Values estimated by a neural network for possibly hypothetical materials (not first-principles results).

| compound | space group | system | method | remark | result |
|---|---|---|---|---|---|
| monoclinic NH$_{4}$VO$_{2}$(PO$_{4}$)·3H$_{2}$O | P2$_{1}$, no. 4 | - | ML-r²SCAN+rVV10 | - | shear modulus μ 16.9 GPa |
| junction between LaAlO$_{3}$ and CaHf$_{x}$Ti$_{1-x}$O$_{3}$ (x = 0.75) (substrate: SrHf$_{0.25}$Ti$_{0.75}$O$_{3}$(001)) | - | - | an ML model of a dielectric-dependent hybrid with spin–orbit coupling | this method failed a lab check | conduction band step from LaAlO$_{3}$ to CaHf$_{0.75}$Ti$_{0.25}$O$_{3}$ -0.50 eV |
| Al(111)/MnP-type PtSi(111) | - | - | ML-r²SCAN+rVV10 | this method failed a lab check | ideal work of separation (W$_{sep}$) 2.26 J/m² |
| monoclinic Zn$_{9}$TiZr$_{7}$As$_{14}$O$_{46}$ | Cm, no. 8 | - | ML-DFT (r2SCAN) | - | hole effective mass m$_{p}$* 6.9 m_0 |
| alpha-calcium nitride | - | Se replacing N (SeN) | ML-DD-RSH-CAM | further charges may be stable | (0/-) charge transition level above the VBM 3.01 eV |
| rhombohedral SnGaAu$_{6}$(2$\bar{1}$$\bar{1}$3) surface | R$\bar{3}$, no. 148 | - | ML-DFT (r2SCAN) | - | WF 4.74 eV |
| amorphous S42B31Ge27 oxide | - | - | ML-r²SCAN+rVV10 | a learned potential made the glass | ΔE$_{f}$ -1.96 eV atom⁻¹ |
| orthorhombic LaSrP$_{2}$O$_{6}$(120) surface | Pmn2$_{1}$, no. 31 | - | ML-DFT (r2SCAN) | - | surface energy γ 0.46 J/m² |
| GaTaO4 | P2/c | Ga migration by the vacancy mechanism, charge: 3, path: the easiest | ML-r²SCAN on a learned potential's paths | - | migration barrier 2.32 eV |
| Pd(111)/rock salt-type NbN(001) | - | - | ML-r²SCAN+rVV10 | this method failed a lab check | ideal work of separation (W$_{sep}$) 3.08 J/m² |
| tetragonal SnCu$_{4}$Te$_{4}$ | P$\bar{4}$, no. 81 | - | ML-r²SCAN+rVV10 | - | bulk modulus B$_{0}$ 62 GPa |
| ZnS(001) with a Hf$_{2}$Ga overlayer | - | - | ML-r²SCAN with HSE06 band edges | this method failed a lab check | Schottky barrier Φ$_{n}$ 1.02 eV |
| KTl2In9Pb3F24 | P21/c | - | ML-r²SCAN+rVV10 | - | predicted E$_{gap}$ 2.87 eV |
| monoclinic TaON(100) on a loellingite FeAs$_{2}$(010) substrate | - | - | ML-r²SCAN+rVV10 with HSE06 band edges | - | valence band step from FeAs$_{2}$ to TaON -1.67 eV |
| crystalline V$_{3}$Zr/amorphous Al$_{2}$O$_{3}$ | - | - | ML-DFT (r2SCAN) | a learned potential made the glass; this method failed a lab check | effective work function 3.57 eV |
| trigonal PbInO$_{4}$CF | P$\bar{3}$m1, no. 164 | - | ML-hybrid DFT (HSE06) | - | high-frequency dielectric constant ε$_{∞}$ 3.43 |
| cubic Ni$_{7}$Ru | Fm$\bar{3}$m, no. 225 | - | ML-DFT (r2SCAN) | - | bulk modulus B$_{0}$ 222 GPa |
| hexagonal MgCs$_{6}$S$_{4}$ | P6$_{3}$mc, no. 186 | - | ML-hybrid DFT (HSE06) | - | predicted E$_{gap}$ 2.92 eV |
| orthorhombic FeSe$_{2}$(101) on orthorhombic Ta$_{3}$N$_{5}$(001) | - | - | ML-r²SCAN+rVV10 | this method failed a lab check | separation work 0.88 J/m² |
| cubic PtZnScY | F$\bar{4}$3m, no. 216 | Pt and Zn on each other's sites, charge: 0 | ML-DFT (r2SCAN) | - | formation energy of a close antisite pair 0.32 eV |
| monoclinic NaAgN$_{2}$O$_{6}$(100) surface | C2/c, no. 15 | from the bulk band edges | ML-hybrid DFT (HSE06) | - | ionisation energy 7.72 eV |
| rhombohedral AgSr | R3m, no. 160 | - | ML-DFT (r2SCAN) | - | electron-phonon resistivity at 300 K 16.8 μΩ-cm |
| junction between In$_{x}$Ga$_{1-x}$P (x = 0.125) and InAs (substrate: GaSb(110)) | - | - | ML-HSE06 with spin–orbit coupling | this method failed a lab check | valence band step from InAs to In$_{0.125}$Ga$_{0.875}$P 0.05 eV |
| orthorhombic Re$_{3}$Li$_{2}$Na$_{2}$KCsH$_{27}$ | Imm2, no. 44 | - | ML-DFT (r2SCAN) | - | formation energy from the elements -0.26 eV atom⁻¹ |
| RbTmS2 | R-3m | F on S's site | ML-r²SCAN+rVV10 with HSE06 band edges | further charges may be stable; 4f levels left out | (+/0) charge transition level above the VBM 3.19 eV |
| tetragonal Li$_{3}$SbSe$_{4}$ | I$\bar{4}$2m, no. 121 | - | ML-hybrid DFT (HSE06) | - | high-frequency dielectric constant ε$_{∞}$ 4.84 |
| tetragonal InZr$_{2}$Hf | P4/mmm, no. 123 | - | ML-DFT (r2SCAN) | - | shear modulus μ 50 GPa |
| monoclinic TlCdRbF$_{6}$ | C2, no. 5 | - | ML-r²SCAN+U+rVV10 | - | electron effective mass 0.79 m_0 |
| amorphous Sb$_{24}$Ge$_{9}$P$_{9}$Te$_{58}$ | - | - | ML-r²SCAN+rVV10 | a learned potential made the glass | ΔE$_{f}$ 0.05 eV atom⁻¹ |
| monoclinic Sc$_{2}$AgTe$_{3}$ | C2/m, no. 12 | - | ML-r²SCAN+rVV10 | - | formation energy from the elements -1.06 eV atom⁻¹ |
| rhombohedral Zr$_{2}$MgH$_{6}$ | R$\bar{3}$m, no. 166 | - | ML-DFT (r2SCAN) | - | formation energy from the elements -0.48 eV atom⁻¹ |
| orthorhombic ZnSc$_{2}$S$_{4}$(110) surface | Pnma, no. 62 | from the bulk band edges | ML-hybrid DFT (HSE06) | - | ionisation energy 6.97 eV |